Approximate values from a learned model for possibly hypothetical materials (not simulated directly)

We ran ML-r²SCAN+rVV10 on S and Co on each other's sites in ZnCdCo2S4 (P1) (charge: 0) and found that its swap energy ΔE_swap for two nearby atoms is 4.72 eV.

When the Sc_Ni + Ni_Sc antisite pair in NiSc2Se4 (Fd-3m, cubic) (charge: 0) is calculated with ML-r²SCAN, the swap energy ΔE_swap for two nearby atoms is 1.06 eV.

When the N_O + O_N antisite pair in H8Li4N2O3 (P21/c, monoclinic) (charge: 0) is calculated with ML-r²SCAN+rVV10, the swap energy ΔE_swap for two nearby atoms is 2.15 eV.

We ran ML-r²SCAN on the Au_Sr + Sr_Au antisite pair in AuSr (Pmma, orthorhombic) (charge: 0) and found that its swap energy ΔE_swap for two nearby atoms is 3.10 eV.